Machine-learning estimates, not calculations

Calculations on Si(110) [Fd-3m] deposited on CaZrO3(100) [Pnma] with ML-predicted r2SCAN+rVV10 yield an ideal work of separation of 1.92 J/m^2.

Calculations on P63/mmc ZrNi3(0001) on Pmmn Cu3Al(100) with ML-predicted r2SCAN+rVV10 yield an ideal work of separation of 3.99 J/m^2.

Calculations on Im-3m Mo(110) on Im-3m Cr(110) with ML-predicted r2SCAN+rVV10 yield an ideal work of separation of 4.66 J/m^2.

With ML-predicted r2SCAN+rVV10, we obtain for P4/nmm Ta2Se(001) on Fddd TiSi2(010) an ideal work of separation of 0.58 J/m^2.

Calculations on P6/mmm MgB2(10-11) on Fm-3m Li3Sb(110) with ML-predicted r2SCAN+rVV10 (remark: this method failed a lab check: work of separation) yield an ideal work of separation of 1.14 J/m^2.

Calculations on TaO2(100) [P42/mnm] deposited on ThNi2(10-11) [P6/mmm] with ML-predicted r2SCAN+rVV10 yield an ideal work of separation of 1.65 J/m^2.

Calculations on W(110) [Im-3m] deposited on Ti3InN(110) [Pm-3m] with ML-predicted r2SCAN+rVV10 yield an ideal work of separation of 4.43 J/m^2.

Calculations on VRh3(100) [Pm-3m] deposited on Ti(10-10) [P63/mmc] with ML-predicted r2SCAN+rVV10 yield an ideal work of separation of 5.38 J/m^2.

With ML-predicted r2SCAN+rVV10, we obtain for I4/mmm HfH2(101) on Im-3m Nb(110) an ideal work of separation of 3.43 J/m^2.

With ML-predicted r2SCAN+rVV10, we obtain for MgMoO4(110) [C2/m] deposited on CuInSe2(110) [I-42d] an ideal work of separation of 0.36 J/m^2.

With ML-predicted r2SCAN+rVV10, we obtain for Fe(100) [Im-3m] deposited on BeAl2O4(100) [Pnma] (remark: this method failed a lab check: work of separation) an ideal work of separation of 1.8 J/m^2.

With ML-predicted r2SCAN+rVV10, we obtain for Pb(001) on LaAlO3(11−20) (rhombohedral perovskite structure) (remark: this method failed a lab check: a work of adhesion's change between two substrates) an ideal work of separation of 0.45 J/m^2.